compound, functional, remark, estimated Tauc optical gap [eV]
non-crystalline (HfO2)0.48(TiO2)0.3(ZrO2)0.22, ML-r2SCAN with HSE06's shift, a learned potential made the glass; this method failed a lab check, 4.3
non-crystalline As42Se43S15 (at.%), ML-r2SCAN with HSE06's shift, a learned potential made the glass; this method failed a lab check, 1.6
amorphous Ge oxynitride with 40% N, ML-r2SCAN with HSE06's shift, a learned potential made the glass; this method failed a lab check, 3.4
non-crystalline (HfO2)0.69(BaO)0.19(TiO2)0.12, ML-r2SCAN with HSE06's shift, a learned potential made the glass; this method failed a lab check, 4.6
non-crystalline (Ta2O5)0.355(K2O)0.258(SiO2)0.387, ML-r2SCAN with HSE06's shift, a learned potential made the glass; this method failed a lab check, 4.9
non-crystalline (GeO2)0.942(Y2O3)0.037(La2O3)0.021, ML-r2SCAN with HSE06's shift, a learned potential made the glass; this method failed a lab check, 4.7
non-crystalline Si0.5Al0.26B0.15W0.09O1.466N0.279, ML-r2SCAN with HSE06's shift, a learned potential made the glass; this method failed a lab check, 4.8
amorphous Te52Al48 oxide, ML-r2SCAN with HSE06's shift, a learned potential made the glass; this method failed a lab check, 3.9
non-crystalline Si0.57Zr0.23Ba0.2O0.957N0.562, ML-r2SCAN with HSE06's shift, a learned potential made the glass; this method failed a lab check, 3.9
non-crystalline (ZrO2)0.79(HfO2)0.13(TiO2)0.08, ML-r2SCAN with HSE06's shift, a learned potential made the glass; this method failed a lab check, 4.6
non-crystalline In48As12Se40 (at.%), ML-r2SCAN with HSE06's shift, a learned potential made the glass; this method failed a lab check, 0.7
non-crystalline (Ta2O5)0.307(BaO)0.301(TiO2)0.222(GeO2)0.17, ML-r2SCAN with HSE06's shift, a learned potential made the glass; this method failed a lab check, 4.6